Machine-learning estimates, not calculations

[ML-estimated r2SCAN+rVV10] Pm-3m NbO(100) on I-42d AgGaSe2(101) (remark: this method failed a lab check: work of separation): work of interfacial separation = 2.18 J/m^2
[ML-estimated r2SCAN+rVV10] CuMnAs(001) (P4/nmm) with a Pd7Se4(010) (P2_12_12) overlayer: work of interfacial separation = 2.66 J/m^2
[ML-estimated r2SCAN+rVV10] Sb2Te3(0001) (R-3m) with a Pd4S(110) (P-42_1c) overlayer (remark: this method failed a lab check: work of separation): work of interfacial separation = 1.57 J/m^2
[ML-estimated r2SCAN+rVV10] RuAl(110) on TiN(110) (rock salt structure) (remark: this method has passed no lab check, and failed one on pairs that react): work of separation (WoS) = 3.66 J/m^2
[ML-estimated r2SCAN+rVV10] Gd2BiO2(001) (I4/mmm) with a TaN(10-10) (P-62m) overlayer: work of interfacial separation = 3.23 J/m^2
[ML-estimated r2SCAN+rVV10] Fm-3m Pd(111) on P-3m1 SiTe2(0001): work of interfacial separation = 2.23 J/m^2
[ML-estimated r2SCAN+rVV10] CuAlTe2(110) (I-42d) with a Mo5Si3(110) (I4/mcm) overlayer (remark: this method failed a lab check: work of separation): work of interfacial separation = 2.22 J/m^2
[ML-estimated r2SCAN+rVV10] Im-3m Nb(110) on P4/mmm MnGa(001): work of interfacial separation = 4.36 J/m^2